Values estimated by a neural network (not first-principles results)

crystal & space group & method & cohesive energy (E$_{coh}$) [eV atom⁻¹] \\
\hline
monoclinic Zr$_2$Nb$_4$C$_5$ & C2 & ML-r²SCAN & 7.58 \\
hexagonal Y$_{10}$Al$_6$Ir$_5$Au$_2$ & P$\bar{6}$2m & ML-r²SCAN & 5.43 \\
hexagonal LaAu$_2$Si & P6$_3$/mmc & ML-r²SCAN & 4.53 \\
monoclinic Al$_8$O & C2/m & ML-r2SCAN+rVV10 & 4.16 \\